Formula; Symmetry; Case; Method; Remark; Result
Sc2Hf4TaN8; I4/mmm; (110) surface plane; ML-r2SCAN; -; surface energy 1.49 J/m2
BaMg4Ag2; P42/mnm; (113) surface plane; ML-RPBE; -; adsorption energy of H by RPBE -0.25 eV
film of CoSb on amorphous ZrO2, interfacial oxygen 7 nm⁻²; -; -; ML-r2SCAN; "a learned potential made the glass; this method failed a lab check"; effective work function 5.12 eV
KLi3Cd2Sn2Te8; P-1; -; ML-r2SCAN+rVV10; -; mean electron mass 0.61 m_e